Estimated by a model fitted to DFT

| Compound | Theory | Remark | Work of separation (WoS) [J/m²] |
|---|---|---|---|
| ScSe (100)/AlSb (100) | ML-predicted r2SCAN+rVV10 | this method failed a lab check: work of separation | 0.94 |
| P63/mmc Ti(0001) on Pnma Sr2Si(100) | ML-predicted r2SCAN+rVV10 | this method failed a lab check: work of separation | 1.62 |
| LaRh2 (110)/Li (110) | ML-predicted r2SCAN+rVV10 | - | 2.07 |
| P63/mmc BaAgP(11-20) on Fd-3m MgAl2O4(110) | ML-predicted r2SCAN+rVV10 | - | 1.22 |
| ThCl4 (001)/tetragonal PbTiO3 (100) | ML-predicted r2SCAN+rVV10 | - | 0.57 |
| P63/mmc VP(10-10) on Im-3m Cr(100) | ML-predicted r2SCAN+rVV10 | - | 3.5 |
| Cs2TeBr6 (100)/BaCu2O2 (001) | ML-predicted r2SCAN+rVV10 | - | 0.36 |
| As2O5 (110)/Si2N2O (010) | ML-predicted r2SCAN+rVV10 | - | 2.03 |
| DyH2 (110)/Sr2GeSe4 (010) | ML-predicted r2SCAN+rVV10 | this method failed a lab check: work of separation | 1.15 |
| ZrB12 (111)/Hf2Ge (112) | ML-predicted r2SCAN+rVV10 | - | 4.98 |
| PtGe2 (010)/PtSb (10-10) | ML-predicted r2SCAN+rVV10 | - | 1.29 |
| c-BN (111)B/B (10-11) | ML-predicted r2SCAN+rVV10 | - | 3.63 |